Within ML-r²SCAN+rVV10 with HSE06 band edges, hexagonal WC(11-20) on a monoclinic As<sub>2</sub>Te<sub>3</sub>(100) substrate (remark: this method failed a lab check) is found to have an n-type barrier height of 0.31 eV. orthorhombic NiSi(111) on a hexagonal K<sub>3</sub>Sb(10-11) substrate was studied in ML-r²SCAN+rVV10 with HSE06 band edges (remark: this method failed a lab check), where its n-type barrier height equals -0.10 eV.